These calculated values have been blurred a little, so none is exact.

Our approximate HSE06 estimate of the pair binding energy (Fermi energy at the conduction band edge, isolated defects minus complex) for an oxygen–nitrogen defect pair (O_i–N_Ge) in diamond-cubic germanium is about 0.57 eV.
Evaluating the pair binding energy (Mg_B[-] + O_N[+] ⇌ (Mg_B–O_N)[0], isolated defects minus complex) for Mg on B's site next to O on N's site in h-BN (P63/mmc) with approximate HSE06 gives 3.3 eV.
Approximate r²SCAN pair binding energy (Fe_Ga[-] + Li_i[+] ⇌ (Fe_Ga–Li_i)[0], isolated defects minus complex) for a lithium–iron defect pair (Li_i–Fe_Ga) in monoclinic gallium oxide: 0.61 eV.
As for Cl on O's site next to a vacancy of Cu in Cu2O (Pn-3m), the pair binding energy (Cl_O[+] + V_Cu[-] ⇌ (Cl_O–V_Cu)[0], isolated defects minus complex) with approximate HSE06 comes out at 1.86 eV.
Result for a vacancy–carbon defect pair (V_N–C_N) in β-silicon nitride (P6_3/m, hexagonal), approximate HSE06 level, pair binding energy (Fermi energy at mid-gap, isolated defects minus complex): about 1.3 eV.
Using approximate HSE06, we find that the pair binding energy (Fermi energy at mid-gap, isolated defects minus complex) for a vacancy–vacancy defect pair (V_O–V_Al) in alpha-alumina (R-3c, rhombohedral) (remark: v_Al can rearrange into a lower defect) is 2.9 eV.
For the pair binding energy (O_i[2-] + O_i[0] ⇌ (O_i–O_i)[2-], isolated defects minus complex) for interstitial O next to interstitial O in cubic Y2O3 (Ia-3), the approximate r²SCAN value is about 0.21 eV.
Next is a lithium–barium defect pair (Li_i–Ba_Hf) in m-hafnium oxide (remark: the host may rearrange around Ba_Hf–Li_i(+1); the host may rearrange around Ba_Hf(+1); a lower state of Ba_Hf(+1) may be missing), where approximate HSE06 puts the pair binding energy (Fermi level at the host's own trapped hole's level, isolated defects minus complex) at about -0.3 eV.
Question: For a hydrogen–silicon defect pair (H_i–Si_N) in beta-silicon nitride, what is the pair binding energy (Si_N[+] + H_i[+] ⇌ (Si_N–H_i)[2+], isolated defects minus complex) in approximate r²SCAN? Answer: -0.95 eV.
The value we adopt for the approximate r²SCAN pair binding energy (Ga_Si[-] + vanadium_Si[-] ⇌ (Ga_Si–vanadium_Si)[2-], isolated defects minus complex) of Ga on Si's site next to vanadium (V, which isn't a vacancy) on Si's site in 4H-SiC (P63mc) is -0.1 eV.
With exchange and correlation described by approximate PBE0, the pair binding energy (Ba_Hf[0] + La_Hf[-] ⇌ (Ba_Hf–La_Hf)[-], isolated defects minus complex) for a lanthanum–barium defect pair (La_Hf–Ba_Hf) in monoclinic hafnium oxide (P2_1/c, monoclinic) (remark: the host may rearrange around Ba_Hf–La_Hf(-1); the host may rearrange around Ba_Hf(0)) is 0.50 eV.
Entry for S on C's site next to S on C's site in C (Fd-3m): approximate r²SCAN pair binding energy (S_C[0] + S_C[0] ⇌ (S_C–S_C)[0], isolated defects minus complex) = about 2.33 eV.
In this work, the pair binding energy (C_i[0] + C_i[0] ⇌ (C_i–C_i)[0], isolated defects minus complex) for a carbon–carbon defect pair (C_i–C_i) in 4H-silicon carbide (P6_3mc, hexagonal) at the approximate HSE06 level is 5.56 eV.
Approximate HSE06 pair binding energy (Al_Ga[0] + V_O[2+] ⇌ (Al_Ga–V_O)[2+], isolated defects minus complex) for Al on Ga's site next to a vacancy of O in InGaZnO4 (P2/m, an ordered alloy): about 0.17 eV.
For a strontium–calcium defect pair (Sr_La–Ca_La) in rhombohedral perovskite lanthanum aluminate, the pair binding energy (Ca_La[+] + Sr_La[0] ⇌ (Ca_La–Sr_La)[+], isolated defects minus complex) at the approximate PBE0 level of theory is -0.46 eV.
We consider a vacancy–aluminum defect pair (V_O–Al_Zr) in ordered Hf0.5Zr0.5O2 (Pc, monoclinic, compositionally ordered alloy), for which the approximate r²SCAN pair binding energy (Al_Zr[-] + V_O[+] ⇌ (Al_Zr–V_O)[0], isolated defects minus complex) is about 0.85 eV.
Within the approximate HSE06 approximation, the pair binding energy (Fermi energy at the valence band edge, isolated defects minus complex) for an oxygen–arsenic defect pair (O_i–As_Si) in alpha-quartz silica takes the value -1.2 eV.
With the approximate HSE06 functional, the pair binding energy (N_O[+] + N_O[2+] ⇌ (N_O–N_O)[3+], isolated defects minus complex) for a nitrogen–nitrogen defect pair (N_O–N_O) in corundum (alumina) (remark: the host may rearrange around N_O–N_O(+3)) works out to 3.1 eV.
